Surrogate-model predictions

compound & space group & case & functional & binding energy of the complex for neutral pair from neutral constituents (positive means attraction) [eV] \\
\hline
monoclinic HfO$_{2}$ & P2$_{1}$/c, No. 14 & Sr–Ba defect pair (Sr$_{\mathrm{Hf}}$–Ba$_{\mathrm{Hf}}$) & ML-HSE06 & 1.71 \\